Neural-network predictions for possibly hypothetical materials (not simulated directly):

ML-r2SCAN meta-GGA gives Na2Mg3F8 (R-3m) a hole effective mass in the ab plane of 11.8 m0.
ML-r²SCAN+rVV10 with HSE06 band edges gives a germanium interstitial in monoclinic Sr2GeSe4 (P2_1/m) (growth conditions giving the lowest defect formation energy) (remark: further charges may be stable) a defect formation energy of the -1 charge state for EF at the valence band edge of 3.96 eV.
ML-r²SCAN+rVV10 predicts that rhombohedral Ba5Y3Te8 (R-3m) has a longitudinal speed of sound of 3.69 km/s.
ML-r²SCAN+U and HSE06 gives orthorhombic Gd3FeO6 (Cmc2_1) a refractive index n of 2.02.
ML-r²SCAN+rVV10 gives monoclinic CsBeCdI5 (C2/c) an energy offset between the first and second valence bands of 0.007 eV.
ML-r²SCAN + spin-orbit coupling predicts that orthorhombic RbGaSe2 (Fddd) has a VB spin-splitting coefficient α of 0.0000 eV Å.
ML-r2SCAN meta-GGA gives hexagonal VIrGa (P-62m) an estimated SOC-corrected band gap of 0.00 eV.
ML-r2SCAN meta-GGA predicts that monoclinic La2Pd2Zn3 (C2/m) has a cohesive energy Ec of 3.55 eV/atom.
ML-HSE06 hybrid DFT predicts that the (001) surface of orthorhombic Al2Si2O7 (Pnma) (from the bulk band edges) has an electron affinity χ of 2.41 eV.
ML-r2SCAN meta-GGA gives tetragonal BiAlSe3 (P4mm) a conduction-band effective mass parallel to the ab plane of 0.213 m0.
ML-r2SCAN meta-GGA predicts that orthorhombic Pd5Co6Ga (Cmmm) has a transverse speed of sound of 2.52 km/s.
ML-r2SCAN meta-GGA gives hexagonal Ca6GaSn2 (P-62m) a R at λ = 650 nm of 56.7 %.
ML-r2SCAN meta-GGA predicts that LiAg2Al (P21/m) has a ZPVE of 32.6 meV/atom.
ML-r2SCAN meta-GGA predicts that tetragonal TiMn4Al3 (I4/mmm) has a resistivity–mean free path product along the worst axis of 21.0 ×10⁻¹⁶ Ω m².
ML-r2SCAN meta-GGA predicts that rhombohedral BaCa2Zn2Ge2 (R-3m) has an imaginary part of the dielectric constant due to interband transitions at 1 eV of 12.5.
ML-r2SCAN meta-GGA predicts that tetragonal Mg2ZrSe4 (P4_122) has a r2SCAN band gap without spin-orbit coupling of 1.38 eV.
ML-r²SCAN+U and HSE06 gives Ba2FeAl3O8 (P21) a max. piezo charge constant d (shear mode) of 14.8 pC/N.
ML-r²SCAN+rVV10 predicts that tetragonal Fr3Ag2I7 (I4/mmm) has a hyperbolic bandwidth of 0.409 eV.
ML-r²SCAN+U predicts that monoclinic LiSr3MoO6 (C2/c) has a μ_0M_s of 0.064 T.
ML-r2SCAN meta-GGA gives Ca2BeSb2 (Cmc21) an electron effective mass along the c axis of 0.71 m0.
ML-r2SCAN meta-GGA gives ZnAl2Ge (P4/mmm) a ρ0λ along the best axis of 6.22 ×10⁻¹⁶ Ω m².
ML-r²SCAN+rVV10 gives monoclinic Sc5S8 (C2/m) a universal elastic anisotropy (AU) of 0.77.
ML-r²SCAN+rVV10 gives triclinic C10H14As3NaO5S (P-1) a C13 of 10 GPa.
ML-r2SCAN meta-GGA predicts that orthorhombic MgAg5In4 (Cmm2) has a negative ratio of transverse to axial strain of 0.372.